Estimated by a model fitted to DFT

## cubic BP(111)B deposited on hexagonal AlN(11-20)
ML-r²SCAN+rVV10 results
work of separation: 1.49 J/m²

## Fm-3m La(110) on Fm-3m CaS(100)
ML-r²SCAN+rVV10 results
remark: this method failed a lab check: work of separation
work of separation: 0.96 J/m²

## cubic Na2S(111) deposited on rhombohedral Ga3PO7(11-20)
ML-r²SCAN+rVV10 results
work of separation: 1.3 J/m²

## rhombohedral CaCN2(01-12) deposited on orthorhombic Sr2PdO3(001)
ML-r²SCAN+rVV10 results
work of separation: 0.8 J/m²

## cubic YPt3(100) deposited on orthorhombic PtSi(100)
ML-r²SCAN+rVV10 results
work of separation: 4.14 J/m²

## orthorhombic Zn2SnO4(010) [spinel (110)] deposited on orthorhombic AgCuS(010)
ML-r²SCAN+rVV10 results
work of separation: 0.98 J/m²

## face-centered cubic Pd(111) deposited on trigonal BaMg2Bi2(10-11)
ML-r²SCAN+rVV10 results
remark: this method failed a lab check: work of separation
work of separation: 1.97 J/m²

## tetragonal TiAlN2(001) [rock salt (100)] deposited on trigonal MgAl2C2(0001)
ML-r²SCAN+rVV10 results
remark: this method failed a lab check: work of separation
work of separation: 1.81 J/m²

## hexagonal Ti2AlC(0001) deposited on rhombohedral CdCN2(01-12)
ML-r²SCAN+rVV10 results
remark: this method failed a lab check: work of separation
work of separation: 3.52 J/m²

## cubic HfC(100) deposited on orthorhombic GeF2(011)
ML-r²SCAN+rVV10 results
remark: this method failed a lab check: work of separation
work of separation: 1.4 J/m²

## α-Tl(10-11) deposited on hexagonal Ru(0001)
ML-r²SCAN+rVV10 results
work of separation: 2.33 J/m²

## orthorhombic Zr3AlN(001) deposited on hexagonal La(0001)
ML-r²SCAN+rVV10 results
work of separation: 2.28 J/m²